The numbers that follow are not calculations or measurements: all are machine-learned estimates of what the specified method would give. Some random noise has been added.

For reference, the ML-estimated hybrid DFT (HSE06) binding energy E_b for neutral pair from neutral constituents (positive means attraction) for a complex of W-site P and Se-site Br (P_W–Br_Se) in 2H-Se2W (#194) is about 2.06 eV.
If you need the interfacial dopant segregation energy for interstitial ruthenium at the interface that Si (100) forms with ScSb (remark: an idealized interface), ML-estimated DFT (r2SCAN) gives -1.8 eV.
Using ML-estimated hybrid DFT (HSE06), we find that the complex binding energy (sum of the two neutral formation energies minus that of the neutral pair) for the first-neighbour pair formed by the gold-on-W substitution and silicon at a site normally held by W in single-layer WS₂ is about 1.5 eV.
We consider a single lithium interstitial at the interface of Si (100) with an overlayer of Ni₃Sn₄ (remark: an idealized interface), for which the ML-estimated DFT (r2SCAN) best-site segregation energy (interface minus semiconductor interior) is -1.09 eV.
According to ML-estimated r²SCAN+rVV10, the relaxed separation work for Sn (100) deposited over fluorine at 1/3 monolayer coverage on ZrO₂ (001) (tetragonal zirconia structure) (remark: this method failed a lab check: a work of adhesion's change between two substrates) equals 1.4 J/m^2.
Here the binding energy E_b for neutral pair from neutral constituents (energy released on pairing) for the Cd–B complex (Cd(Ge)–B(i)) in diamond-cubic Ge is given by ML-estimated hybrid DFT (HSE06) as about 1.4 eV.
The short answer is that the ML-estimated DFT (r2SCAN) relaxed interfacial work of separation for Li (110) on AlN (11-20) (wurtzite type) with chlorine at a coverage of 0.83 ML between them (remark: not checked against measurements) is 1.5 J/m^2.
For the interfacial segregation energy (energy at the preferred interface site, taking the semiconductor interior as zero) of a single zinc interstitial sitting between the Os (hcp) film and the Si (100) surface (remark: an idealized interface), ML-estimated DFT (r2SCAN) yields -1.79 eV.
What does ML-estimated DFT (r2SCAN) give for the work of adhesion (energy per area to part the interface into relaxed surfaces, leaving the impurity where the energy is lower) of LiCl (110) (rock salt type) coated with TiAl (101), with 2.7 carbon atoms per square nanometre at the boundary (remark: not checked against measurements)? 0.86 J/m^2.
Within the ML-estimated hybrid DFT (HSE06) approximation, the E$_b$ (neutral defects, energy released on pairing) for the Au-Ca pair (Au$_{i}$–Ca$_{Ge}$) in diamond-cubic germanium takes the value 2.5 eV.
The ML-estimated DFT (r2SCAN) interfacial segregation energy (energy at the preferred interface site, taking the semiconductor interior as zero) for the Au_i defect at the junction of Sc₀.₈Y₀.₂O₁.₅ and Si (100) (remark: an idealized interface; a learned potential made the glass) is about -1.09 eV.
